Predictions of a model fitted to DFT (not calculations).

We ran ML-r²SCAN on Fe₃Rh in Fm-3m and found that its plasma frequency is 5.6 eV.
When Rb₂MgSnSe₄ in I-42m is calculated with ML-r²SCAN and r²SCAN+rVV10, the static permittivity is 8.
When a Co₂LiSi₂(0001) slab in P-3m1 is calculated with ML-r²SCAN, the work function is 3.8 eV.
When Cu₂HgSiTe₄ (103) deposited on LiI (100) is calculated with ML-r²SCAN+rVV10 with HSE06 band edges, the valence offset (film less substrate) is 1.6 eV.
We ran ML-r²SCAN on Zn₃BiB₆PO₁₂ in R3m and found that its hole mass is 2.6 m_e.
We ran ML-r²SCAN on Sr₃Pd₂ in R-3 and found that its plasma frequency is 2.1 eV.
When bilayer GaSiP is calculated with ML-r²SCAN+rVV10 (remark: this method failed a lab check), the work of separation is 0.35 J/m².
We ran ML-HSE06+SOC on In0.375Ga0.625As0.8125Sb0.1875/AlAs0.8125P0.1875 on GaAs(001) (remark: this method failed a lab check) and found that its electron barrier from the first layer into the second is 0.3 eV.
When Y₂HfMg₂Mo₂Se₁₀ in P1 is calculated with ML-r²SCAN+rVV10, the energy of formation is -1.4 eV per atom.
We ran ML-r²SCAN+rVV10 on rhombohedral GeTe (11-20) on top of Cr₃C (010) (remark: this method failed a lab check) and found that its work of separation is 3.5 J/m².
We ran ML-r²SCAN on the ZrO₂–crystalline Ta₃Ru interface (remark: a learned potential made the glass) and found that its unrelaxed work of separation is 3.6 J/m².
We ran ML-r²SCAN on a SbLaPd₄GeSi₃(001) slab in P4/mmm and found that its work function is 4.7 eV.
We ran ML-r²SCAN on neutral Va(Hf) in Hf₂In in P6₃/mmc (Hf-rich conditions) and found that its defect formation energy is 1.4 eV.
When the Zr₂Ga–Cd₂SeTe (001) interface is calculated with ML-r²SCAN with HSE06 band edges (remark: this method failed a lab check), the electron barrier is -0.1 eV.
We ran ML-r²SCAN+rVV10 on amorphous silver-tellurium-selenium (18 at.% Ag, 75 at.% Te and 7 at.% Se) (remark: a learned potential made the glass) and found that its density is 6.4 g/cm³.
We ran ML-r²SCAN+U on NiGa3O5F in P2 and found that its energy of formation is -2.1 eV per atom.